Learned estimates of DFT results

According to ML-r2SCAN+rVV10, Zr28.6B7.1O57.2N7.1 glass (remark: a learned potential made the glass) has a volumetric mass density of 5.04 g/cm3.
According to ML-DFT (r2SCAN), non-crystalline molybdenum-silicon-phosphorus (76 at.% Mo, 14 at.% Si and 10 at.% P) (remark: a learned potential made the glass) has a volumetric mass density of 8.75 g/cm3.
At the ML-r2SCAN+rVV10 level, amorphous Si46Ba33Zr21 oxide (remark: a learned potential made the glass) shows a volumetric mass density of 4.17 g/cm3.
At the ML-r2SCAN+rVV10 level, In-Ti-O glass (cation ratio In:Ti = 67:33) (remark: a learned potential made the glass) shows a volumetric mass density of 6.01 g/cm3.
According to ML-r2SCAN+rVV10, yttrium-arsenic-antimony-sulfur glass (53 at.% Y, 11 at.% As, 30 at.% Sb and 6 at.% S) (remark: a learned potential made the glass) has a volumetric mass density of 5.45 g/cm3.
According to ML-r2SCAN+rVV10, hafnium-antimony-sulfur glass (33 at.% Hf, 42 at.% Sb and 25 at.% S) (remark: a learned potential made the glass) has a volumetric mass density of 8.25 g/cm3.
According to ML-r2SCAN+rVV10, P28.7Sc6.3O32.5N32.5 glass (remark: a learned potential made the glass) has a volumetric mass density of 2.99 g/cm3.
At the ML-r2SCAN+rVV10 level, P21.8B10.8O60.7N6.7 glass (remark: a learned potential made the glass) shows a volumetric mass density of 2.43 g/cm3.
At the ML-r2SCAN+rVV10 level, La-Al-Nb-O glass (cation ratio La:Al:Nb = 63:27:10) (remark: a learned potential made the glass) shows a volumetric mass density of 5.50 g/cm3.
At the ML-DFT (r2SCAN) level, silicon-selenium glass (33 at.% Si and 67 at.% Se) (remark: a learned potential made the glass) shows a volumetric mass density of 3.27 g/cm3.
At the ML-DFT (r2SCAN) level, non-crystalline zirconium-nickel-boron (66 at.% Zr, 11 at.% Ni and 23 at.% B) (remark: a learned potential made the glass) shows a volumetric mass density of 6.48 g/cm3.
At the ML-r2SCAN+rVV10 level, Zr35.5O51.6N12.9 glass (remark: a learned potential made the glass) shows a volumetric mass density of 5.56 g/cm3.
According to ML-r2SCAN+rVV10, Al-Mg-Ti-O glass (cation ratio Al:Mg:Ti = 49:26:25) (remark: a learned potential made the glass) has a volumetric mass density of 3.31 g/cm3.
At the ML-r2SCAN+rVV10 level, bismuth-tellurium-sulfur glass (26 at.% Bi, 19 at.% Te and 55 at.% S) (remark: a learned potential made the glass) shows a volumetric mass density of 4.95 g/cm3.
According to ML-r2SCAN+rVV10, Pb-Ge-O glass (cation ratio Pb:Ge = 70:30) (remark: a learned potential made the glass) has a volumetric mass density of 7.31 g/cm3.
According to ML-r2SCAN+rVV10, gallium-silicon-tellurium-selenium glass (14 at.% Ga, 23 at.% Si, 59 at.% Te and 4 at.% Se) (remark: a learned potential made the glass) has a volumetric mass density of 4.58 g/cm3.